Rough figures, taken from calculations and perturbed at random.

The φBp obtained with approximate r²SCAN with HSE06 band edges for the O-terminated diamond(110)–Co interface (remark: this method failed its lab check) is about 1.38 eV.
In the case of cubic C(100) contacted by tetragonal W2B(001) (remark: this method failed a lab check: a barrier's change between two metals on one substrate), the φBp from approximate r²SCAN+rVV10 with HSE06 band edges is 1.25 eV.
Note that the approximate r²SCAN with HSE06 band edges φBp for Nb on CdS(10-10) (remark: this method failed a lab check: a barrier's change between two contacts on one III–V crystal; this method failed a lab check: a barrier's change between two nitrides or other such compounds on Si or Ge) is about 2.41 eV.
Approximate r²SCAN+rVV10 with HSE06 band edges φBp for the Td-MoTe2–1L-MoSe2 interface (remark: this method failed a lab check: a barrier's change between two contacts, against spectra): 1.18 eV.
[approximate r²SCAN with HSE06 band edges] The φBp for a film of crystalline TiN on a-Al2O3, with 2 O/nm² at the interface (remark: a learned potential made the glass; doubtful) is 3.92 eV.
Result for the ZnS(110)–Ni4B3 interface (remark: this method failed its lab check), approximate r²SCAN with HSE06 band edges level, φBp: about 2.1 eV.
For hexagonal BaAgP(10-10) contacted by cubic LaMg2(100) (remark: this method failed a lab check: a barrier's change between two metals on one substrate), the φBp expected from approximate r²SCAN+rVV10 with HSE06 band edges is 0.1 eV.
The entry for Ti5Si3 on Si(001), with segregated S (remark: this method failed its lab check) records the approximate r²SCAN with HSE06 band edges φBp as about 0.55 eV.
The entry for a film of LaNi on a-Al2O3 (remark: a learned potential made the glass; doubtful) records the approximate r²SCAN with HSE06 band edges φBp as 4.91 eV.
Checked the approximate r²SCAN+rVV10 with HSE06 band edges φBp for rhombohedral KPrS2(10-14) contacted by β′-TaRu(101) (remark: this method failed a lab check: a barrier's change between two metals on one substrate; 4f levels left out) and got 2.95 eV.
Here the φBp for hexagonal InGaO3(0001) contacted by hexagonal Ru(10-10) (remark: this method failed a lab check: a barrier's change between two metals on one substrate) is given by approximate r²SCAN+rVV10 with HSE06 band edges as about 3.0 eV.
In approximate r²SCAN+rVV10 with HSE06 band edges, the φBp associated with zircon-type ZrSiO4(100) contacted by hexagonal Zr(10-11) (remark: this method failed a lab check: a barrier's change between two metals on one substrate) is about 5.1 eV.
